Surrogate-model predictions

| Compound | Symmetry | Case | Theory | Remark | Result |
|---|---|---|---|---|---|
| monoclinic HfO2 | - | Mo on Hf's site next to W on Hf's site | estimated HSE06 | shallow levels aren't counted | ε(+4/+3) measured down from the conduction band edge 3.48 eV |
| corundum (Al2O3) | - | fluorine at an oxygen site paired with iron in place of one aluminum atom | surrogate HSE06 | shallow levels aren't counted | ε(+2/+1) measured down from the conduction band edge 7.48 eV |
| HfZrO4 | Pc | Ga-on-Hf substitution adjacent to a single La atom replacing Zr, an ordered alloy | ML-predicted HSE06 | shallow levels aren't counted | depth of the 0/-2 level below the CBM 4.26 eV |
| wurtzite AlN | - | Ge on the Al site paired with Sr on the Al site | surrogate HSE06 | shallow levels aren't counted | depth of the +1/0 level below the CBM 4.76 eV |
| beta-Ga2O3 | C2/m | nearest-neighbor pair of Y substituting for Ga and Mo replacing a Ga atom | ML-predicted HSE06 | shallow levels aren't counted | energy of the +2/+1 transition below the conduction band bottom 2.15 eV |
| α-quartz SiO2 | - | tin in place of one silicon atom next to tin replacing a silicon atom | ML-predicted HSE06 | shallow levels aren't counted | CBM-referenced depth of ε(+1/0) 7.72 eV |